Learned estimates of DFT results (not first-principles results):

Ba2Sc11Sn2O4 (P-3m1) by ML-DFT (r2SCAN) -> predicted band gap 0.0 eV